Surrogate-model predictions

ferroelectric orthorhombic hafnia, Li incorporated on the Hf sublattice adjacent to an interstitial Na atom | surrogate HSE | binding energy (> 0 is attractive) for Li<sub>Hf</sub>′ + Na<sub>i</sub><sup>•</sup> ⇌ (Li<sub>Hf</sub>-Na<sub>i</sub>)<sup>×</sup> 1.2 eV
monoclinic gallium(III) oxide, Ta incorporated on the Ga sublattice adjacent to a Ga vacancy | ML-predicted HSE | binding energy (> 0 is attractive) for neutral pair from neutral constituents 5.85 eV
zircon (ZrSiO<sub>4</sub>), N incorporated on the O sublattice adjacent to Nb incorporated on the Zr sublattice | estimated HSE | binding energy (> 0 is attractive) for Fermi energy at mid-gap 1.02 eV
bixbyite indium(III) oxide, I incorporated on the O sublattice adjacent to Ti incorporated on the In sublattice | ML-HSE | binding energy (> 0 is attractive) for I<sub>O</sub><sup>•••</sup> + Ti<sub>In</sub><sup>•</sup> ⇌ (I<sub>O</sub>-Ti<sub>In</sub>)<sup>••••</sup> -0.52 eV
beta-Si3N4 (P63/m), S on N's site next to Zr on Si's site | ML-HSE | binding energy (> 0 is attractive) for Fermi energy at the conduction band edge -0.05 eV
3C-silicon carbide, Ag incorporated on the Si sublattice adjacent to an interstitial O atom | estimated HSE | binding energy (> 0 is attractive) for Ag<sub>Si</sub>′ + O<sub>i</sub><sup>×</sup> ⇌ (Ag<sub>Si</sub>-O<sub>i</sub>)′ 0.99 eV
corundum (aluminum oxide), Sn incorporated on the Al sublattice adjacent to an interstitial Cr atom | estimated HSE | binding energy (> 0 is attractive) for Sn<sub>Al</sub><sup>×</sup> + Cr<sub>i</sub><sup>×</sup> ⇌ (Sn<sub>Al</sub>-Cr<sub>i</sub>)<sup>×</sup> 1.27 eV
wurtzite GaN (P63mc), Nb on Ga's site next to Se on N's site | estimated HSE | binding energy (> 0 is attractive) for Nb<sub>Ga</sub><sup>••</sup> + Se<sub>N</sub><sup>•</sup> ⇌ (Nb<sub>Ga</sub>-Se<sub>N</sub>)<sup>•••</sup> -1.06 eV
InGaZnO4 (P2/m), B on Ga's site next to interstitial F, an ordered alloy | ML-HSE | binding energy (> 0 is attractive) for B<sub>Ga</sub><sup>×</sup> + F<sub>i</sub><sup>•</sup> ⇌ (B<sub>Ga</sub>-F<sub>i</sub>)<sup>•</sup> 0.97 eV
carbon (Fd-3m), Si substitutional adjacent to a Sn substitutional | ML-HSE | binding energy (> 0 is attractive) for Si<sub>C</sub><sup>×</sup> + Sn<sub>C</sub><sup>×</sup> + h⁺ ⇌ (Si<sub>C</sub>-Sn<sub>C</sub>)<sup>•</sup> -2 eV
rutile titanium dioxide, interstitial Fe atom adjacent to an interstitial Fe atom | ML-estimated HSE | binding energy (> 0 is attractive) for Fe<sub>i</sub><sup>×</sup> + Fe<sub>i</sub><sup>×</sup> ⇌ (Fe<sub>i</sub>-Fe<sub>i</sub>)<sup>×</sup> 0.26 eV
cuprite (copper(I) oxide), In incorporated on the Cu sublattice adjacent to an O vacancy | surrogate HSE | binding energy (> 0 is attractive) for In<sub>Cu</sub><sup>×</sup> + V<sub>O</sub><sup>×</sup> ⇌ (In<sub>Cu</sub>-V<sub>O</sub>)<sup>×</sup> 0.42 eV
diamond cubic Si (Fd-3m), O on Si's site next to interstitial Mn | estimated HSE | binding energy (> 0 is attractive) for Fermi energy at the conduction band edge 2.14 eV
zinc-blende gallium arsenide, Mg incorporated on the Ga sublattice adjacent to an interstitial Cr atom | ML-estimated HSE | binding energy (> 0 is attractive) for neutral pair from neutral constituents 1.55 eV
m-zirconium dioxide, C incorporated on the Zr sublattice adjacent to Ge incorporated on the Zr sublattice | ML-estimated HSE | binding energy (> 0 is attractive) for C<sub>Zr</sub><sup>×</sup> + Ge<sub>Zr</sub><sup>×</sup> ⇌ (C<sub>Zr</sub>-Ge<sub>Zr</sub>)<sup>×</sup> 0.79 eV
α-quartz silica, F incorporated on the O sublattice adjacent to a native O interstitial | ML-HSE | binding energy (> 0 is attractive) for neutral pair from neutral constituents 4.67 eV
CuAu-I ordered In<sub>0.5</sub>Ga<sub>0.5</sub>As (P-4m2), Li incorporated on the Ga sublattice adjacent to N incorporated on the As sublattice, an ordered alloy | ML-predicted HSE | binding energy (> 0 is attractive) for Li<sub>Ga</sub><sup>×</sup> + N<sub>As</sub><sup>×</sup> ⇌ (Li<sub>Ga</sub>-N<sub>As</sub>)<sup>×</sup> 0.64 eV
wurtzite aluminum nitride, O incorporated on the N sublattice adjacent to an interstitial Na atom | ML-estimated HSE | binding energy (> 0 is attractive) for O<sub>N</sub><sup>•</sup> + Na<sub>i</sub><sup>•</sup> ⇌ (O<sub>N</sub>-Na<sub>i</sub>)<sup>••</sup> -0.67 eV
zinc-blende GaP (F-43m), vacancy of Ga next to a vacancy of Ga | estimated HSE | binding energy (> 0 is attractive) for V<sub>Ga</sub><sup>×</sup> + V<sub>Ga</sub><sup>×</sup> ⇌ (V<sub>Ga</sub>-V<sub>Ga</sub>)<sup>×</sup> 1.09 eV
cassiterite (tin dioxide), C incorporated on the O sublattice adjacent to Nb incorporated on the Sn sublattice | estimated HSE | binding energy (> 0 is attractive) for C<sub>O</sub><sup>••••</sup> + Nb<sub>Sn</sub><sup>•</sup> ⇌ (C<sub>O</sub>-Nb<sub>Sn</sub>)<sup>•••••</sup> -0.91 eV
wurtzite zinc oxide (P6<sub>3</sub>mc), Sn incorporated on the Zn sublattice adjacent to an interstitial vanadium atom | surrogate HSE | binding energy (> 0 is attractive) for Sn<sub>Zn</sub><sup>•</sup> + vanadium<sub>i</sub><sup>•</sup> + e⁻ ⇌ (Sn<sub>Zn</sub>-vanadium<sub>i</sub>)<sup>•</sup> 0.51 eV
cubic yttria, P incorporated on the O sublattice adjacent to an interstitial N atom | ML-HSE | binding energy (> 0 is attractive) for P<sub>O</sub><sup>•</sup> + N<sub>i</sub><sup>×</sup> ⇌ (P<sub>O</sub>-N<sub>i</sub>)<sup>•</sup> 2.65 eV
ordered Hf<sub>0.5</sub>Zr<sub>0.5</sub>O<sub>2</sub> (Pc), Mg incorporated on the Zr sublattice adjacent to an interstitial H atom, an ordered alloy | ML-HSE | binding energy (> 0 is attractive) for Mg<sub>Zr</sub>′′ + H<sub>i</sub>′ ⇌ (Mg<sub>Zr</sub>-H<sub>i</sub>)′′′ -0.03 eV
hexagonal lanthana (P-3m1), Al incorporated on the La sublattice adjacent to Cd incorporated on the La sublattice | ML-predicted HSE | binding energy (> 0 is attractive) for Al<sub>La</sub>′ + Cd<sub>La</sub>′′ ⇌ (Al<sub>La</sub>-Cd<sub>La</sub>)′′′ 0.36 eV
zinc-blende aluminum arsenide, Nb incorporated on the Al sublattice adjacent to W incorporated on the Al sublattice | estimated HSE | binding energy (> 0 is attractive) for neutral pair from neutral constituents 0.43 eV
2H-MoS2 (P63/mmc), Nb on Mo's site next to a vacancy of Mo | ML-HSE | binding energy (> 0 is attractive) for Nb<sub>Mo</sub>′ + V<sub>Mo</sub>′ ⇌ (Nb<sub>Mo</sub>-V<sub>Mo</sub>)′′ -0.25 eV
2H-tungsten diselenide, Mo incorporated on the W sublattice adjacent to Re incorporated on the W sublattice | ML-estimated HSE | binding energy (> 0 is attractive) for Mo<sub>W</sub><sup>×</sup> + Re<sub>W</sub>′ ⇌ (Mo<sub>W</sub>-Re<sub>W</sub>)′ -0.16 eV
rutile GeO2 (P42/mnm), Sc on Ge's site next to Zr on Ge's site | ML-predicted HSE | binding energy (> 0 is attractive) for Sc<sub>Ge</sub><sup>×</sup> + Zr<sub>Ge</sub><sup>×</sup> ⇌ (Sc<sub>Ge</sub>-Zr<sub>Ge</sub>)<sup>×</sup> 0.19 eV
zinc-blende ZnS, In incorporated on the Zn sublattice adjacent to Nb incorporated on the Zn sublattice | ML-predicted HSE | binding energy (> 0 is attractive) for In<sub>Zn</sub><sup>•</sup> + Nb<sub>Zn</sub><sup>×</sup> ⇌ (In<sub>Zn</sub>-Nb<sub>Zn</sub>)<sup>•</sup> 0.14 eV
sinoite (disilicon dinitride oxide), As incorporated on the O sublattice adjacent to a Si vacancy | ML-estimated HSE | binding energy (> 0 is attractive) for neutral pair from neutral constituents 5.79 eV
periclase (magnesium oxide), La incorporated on the Mg sublattice adjacent to an interstitial Li atom | ML-estimated HSE | binding energy (> 0 is attractive) for La<sub>Mg</sub><sup>•</sup> + Li<sub>i</sub><sup>•</sup> + 2 e⁻ ⇌ (La<sub>Mg</sub>-Li<sub>i</sub>)<sup>×</sup> 0.15 eV